Machine-learning estimates, not calculations

Task: estimate the estimated HSE06 result for a complex of one Se atom in place of a host C atom and O occupying one C site at nearest-neighbour separation in C (space group Fd-3m).
Answer: binding energy (attraction positive) for O_C(-2) + Se_C(0) → O_C–Se_C(-2) 5.29 eV

Q: What does surrogate HSE06 give for the nearest-neighbour configuration of Se substituting for O and Ta substituting for Hf in HfZrO4 (space group Pc) (an ordered alloy)?
A: The binding energy of the pair in charge state -1 is 0.81 eV.

Task: estimate the ML-estimated HSE06 result for the Al_Si-F_Ge complex in zinc-blende SiGe (space group F-43m) (an ordered alloy).
Answer: binding energy (positive if they attract) (Al_Si(-1) + F_Ge(+2) → Al_Si–F_Ge(+1)) 1.71 eV

Q: What does ML-predicted HSE06 give for the Fe_Al-O_N pair in wurtzite AlN?
A: The binding energy (positive if they attract) (Fermi level at mid-gap) is 0.6 eV.

Task: estimate the surrogate HSE06 result for the nearest-neighbour pair of the Li interstitial and a single Co interstitial in Ge-I.
Answer: binding energy for E_F pinned at the valence band's top -0.18 eV

Task: estimate the ML-predicted HSE06 result for the first-neighbour pair formed by Ga on the Zr sublattice and the Se_O substitutional defect in monoclinic ZrO2.
Answer: complex binding energy with E_F at the host's own trapped hole's level 2.38 eV

Task: estimate the ML-predicted HSE06 result for C on Si's site next to In on Si's site in β-Si3N4 (space group P63/m).
Answer: binding energy at E_F = the valence band's top 1.01 eV

Q: What does estimated HSE06 give for F on O's site next to interstitial Mn in bixbyite Y2O3?
A: The pair binding energy at total charge -1 is 0.65 eV.

Q: What does ML-HSE06 give for the first-neighbour pair formed by Sc substituting for Sn and C on the O sublattice in rutile SnO2?
A: The binding energy with pair and constituents neutral is 3.15 eV.

Task: estimate the surrogate HSE06 result for B on Mo's site next to F on S's site in 2H-MoS2.
Answer: fixed-charge binding energy (q = 0) 1.3 eV

Task: estimate the ML-HSE06 result for the Cu_B-Na_B pair in zinc-blende BAs.
Answer: neutral binding energy 0.82 eV

Q: What does ML-estimated HSE06 give for substitutional selenium on the nitrogen sublattice beside substitutional oxygen on the nitrogen sublattice in BN (space group F-43m)?
A: The neutral complex dissociation energy is 2.11 eV.